Approximate values from a learned model for known or invented materials

Within ML-r2SCAN+rVV10, a-B2O3–In2O3–La2O3 (42 mol% B2O3, 42 mol% In2O3, 16 mol% La2O3) (remark: a learned potential made the glass) is found to have an elastic modulus of 81 GPa.
amorphous Sn73Zn21Hf6 oxide was studied in ML-r2SCAN+rVV10 (remark: a learned potential made the glass), where its elastic modulus equals 125 GPa.
Within ML-r2SCAN+rVV10, a-As12Sb11Te50Se27 (at.%) (remark: a learned potential made the glass) is found to have an elastic modulus of 18.5 GPa.
a-Zr7Si57Te36 (at.%) was studied in ML-r2SCAN+rVV10 (remark: a learned potential made the glass), where its elastic modulus equals 43.1 GPa.
Within ML-r2SCAN+rVV10, amorphous Lu73Zr20La7 oxynitride with 50% N (remark: a learned potential made the glass) is found to have an elastic modulus of 117 GPa.
a-B87H13 (density 2.516 g/cm³) was studied in ML-r2SCAN+rVV10 (remark: a learned potential made the glass), where its elastic modulus equals 419 GPa.
Fe52Ni28Zr15Ga5 amorphous alloy (at.%) was studied in ML-r2SCAN meta-GGA (remark: a learned potential made the glass; the modulus is about 15% above a fully relaxed glass's), where its elastic modulus equals 122 GPa.
Within ML-r2SCAN+rVV10, amorphous Si86Al14 oxynitride with 50% N (remark: a learned potential made the glass) is found to have an elastic modulus of 169 GPa.